Surrogate-model predictions for known or invented materials (not simulated directly)

Rh(111) on MgTiO3(10−14) (ilmenite structure) by ML-r2SCAN+rVV10 with HSE06 band edges -> electron barrier 1.54 eV
AuGaTe<sub>2</sub> (space group P-4m2, no. 115), (112) surface plane by ML-r2SCAN meta-GGA -> work function 4.76 eV
KTa<sub>x</sub>Sb<sub>1−x</sub>O<sub>3</sub> (x = 0.5)/potassium tantalate heterojunction, (001) orientation, at the in-plane lattice constant of K<sub>0.5</sub>Na<sub>0.5</sub>NbO<sub>3</sub> by an ML model of a dielectric-dependent hybrid+SOC (remark: this method failed a lab check) -> hole barrier from the first layer into the second -0.34 eV
CdInPO (space group R3m, no. 160), V<sub>Cd</sub> migration, ion charge: 2, path: the easiest by ML-HSE06 on a learned potential's paths -> migration barrier 0.83 eV
platinum (111)/Cu<sub>2</sub>CdSiS<sub>4</sub> (110) by ML-r2SCAN+rVV10 (remark: this method failed a lab check) -> work of separation 1.44 J/m²
HgZn3Se4 (space group Pmn21), Na on Zn's site by an ML model of the study of a defect (r2SCAN+rVV10, against HSE06's band edges) (remark: further charges may be stable) -> defect's formation energy in mid-gap, under the growth that favours it 0.60 eV
CsRbU<sub>2</sub>O<sub>6</sub> (space group Pnma, no. 62) by ML-HSE06 hybrid DFT -> electronic permittivity 3.99
Ba<sub>3</sub>MnFe<sub>6</sub>P<sub>12</sub>O<sub>43</sub> (space group P4/nmm, no. 129) by ML-HSE06 hybrid DFT -> estimated band gap 3.23 eV
LaCd (110)/silver (111) by ML-r2SCAN+rVV10 (remark: this method failed a lab check) -> work of separation 1.99 J/m²
Sr<sub>3</sub>BiN (110)/monoclinic gallium oxide (100) heterointerface by ML-r2SCAN+rVV10 with HSE06 band edges -> valence offset (film less substrate) 4.26 eV
BaHgMoO3F4 (space group P-1) by ML-r2SCAN meta-GGA -> hole mass 4.2 m_e
MnIn<sub>2</sub>Se<sub>2</sub>S<sub>2</sub> (space group C2, no. 5) by ML-r2SCAN+rVV10 (remark: without LO-TO splitting) -> highest zone-center phonon 310 cm⁻¹
BaZn<sub>7</sub>Ge<sub>8</sub>As<sub>16</sub> (space group P-4, no. 81) by ML-HSE06 hybrid DFT -> formation energy -0.25 eV per atom
W31Hf (space group Fm-3m), (110) surface by ML-r2SCAN meta-GGA -> surface energy 3.48 J/m²
cesium bromide (110)/potassium iodide (110) by ML-r2SCAN+rVV10 (remark: this method failed a lab check) -> work of separation 0.28 J/m²
Sn<sub>3</sub>Cr/a-ZrO<sub>2</sub> interface, with 2 O/nm² at the interface by ML-r2SCAN meta-GGA (remark: a learned potential made the glass; this method failed a lab check) -> effective work function 4.32 eV
Fr<sub>2</sub>TlYbF<sub>6</sub> (space group Fm-3m, no. 225) by ML-r2SCAN0 -> static dielectric constant 11.4
ZnAl3SiP5 (space group P21) by ML-r2SCAN meta-GGA -> electronic permittivity 8.1
amorphous Ti<sub>0.38</sub>B<sub>0.32</sub>Hf<sub>0.3</sub>O<sub>1.84</sub> by ML-r2SCAN+rVV10 (remark: a learned potential made the glass) -> formation energy -3.20 eV/atom
Th<sub>2</sub>U<sub>2</sub>Hf<sub>5</sub>P<sub>10</sub> (space group P-1, no. 2), (100) surface plane by ML-r2SCAN meta-GGA -> work function 3.93 eV
HfTa<sub>5</sub>Ru<sub>6</sub> (space group Cmmm, no. 65) by ML-r2SCAN meta-GGA -> plasma frequency 4.54 eV
amorphous Ge<sub>24</sub>Se<sub>47</sub>Te<sub>29</sub> by ML-r2SCAN meta-GGA (remark: a learned potential made the glass) -> static dielectric constant 12.4
GaAs0.6875Sb0.3125/ZnSe on In0.25Al0.75As(001) by ML-HSE06+SOC (remark: this method failed a lab check) -> electron barrier from the first layer into the second 0.12 eV
MnCoRhSi (space group F-43m, no. 216) by ML-DFT (PBEsol) -> estimated band gap 0.00 eV
amorphous Ti<sub>0.64</sub>Si<sub>0.23</sub>Hf<sub>0.12</sub>La<sub>0.01</sub>O<sub>1.995</sub> by ML-r2SCAN+rVV10 (remark: a learned potential made the glass) -> Young's modulus 106 GPa
In0.5625Ga0.4375As/Cd0.375Mg0.625Se on ZnSe0.3125Te0.6875(110) by ML-HSE06+SOC (remark: this method failed a lab check) -> electron barrier from the first layer into the second 0.72 eV
ordered Sn<sub>0.2</sub>Ge<sub>0.6</sub>Si<sub>0.2</sub> (space group Cm, no. 8) by ML-r2SCAN meta-GGA -> estimated band gap 0.37 eV
Sn<sub>3</sub>GeO<sub>3</sub>(CH<sub>2</sub>) (space group P-1, no. 2), (21-2) surface plane, from the bulk band edges by ML-HSE06 hybrid DFT -> ionization energy 5.27 eV
S in Ni at 850 K by ML-r2SCAN meta-GGA -> free energy of segregation to grain boundaries -1.20 eV
PtBr2 (space group R-3m) by ML-r2SCAN+rVV10 -> shear modulus 7.6 GPa
La<sub>2</sub>Ti<sub>2</sub>O<sub>7</sub> (space group Pnnm, no. 58), neutral La vacancy, La-rich by ML-r2SCAN+U -> formation energy 12.96 eV
Ni3Si on 4H-SiC(0001) by ML-r2SCAN with HSE06 band edges (remark: this method failed a lab check) -> electron barrier 1.57 eV